These calculated values have been blurred a little, so none is exact

Crystal & System & Method & Migration energy in the (0 0 1) plane [eV] \\
\hline
4H-SiC & diffusion of interstitial Co, charge state +1, unpaired electrons: 2 & approximate r²SCAN & 2.22 \\